1. AlAs/Al0.0625Ga0.9375P0.9375Sb0.0625 on GaAs(001): ML-HSE06 with spin–orbit coupling estimated first layer's gap 1.98 eV
2. junction between In0.5Al0.0625Ga0.4375As and In0.3125Al0.25Ga0.4375As, pseudomorphic on InP(001): ML-HSE06 with spin–orbit coupling estimated first layer's gap 0.74 eV
3. junction between HgxMg1−xTe (x = 0.0625) and MgSe1−xTex (x = 0.6875), pseudomorphic on CdTe(001): ML-HSE06 with spin–orbit coupling estimated first layer's gap 2.68 eV
4. junction between InxAl1−xP (x = 0.875) and ZnS0.25Se0.0625Te0.6875, pseudomorphic on InP(001): ML-HSE06 with spin–orbit coupling estimated first layer's gap 1.60 eV